Output of a DFT surrogate for materials that may not exist

Calculations on a (100)-oriented surface of KSn2O3(OH)3 (space group Cm) with ML-r2SCAN+rVV10 yield an E_surf of 0.66 J m⁻².
Calculations on a (311)-oriented surface of spinel MgIn2Se4 with ML-r2SCAN+rVV10 yield an E_surf of 0.58 J m⁻².
With ML-DFT (r2SCAN), we obtain for a (210)-oriented surface of TiMg3Sn2 (space group Pn-3m) an E_surf of 0.78 J m⁻².
With ML-DFT (r2SCAN), we obtain for a (11-21)-oriented surface of TbRhSn (space group P-62m) an E_surf of 1.21 J m⁻².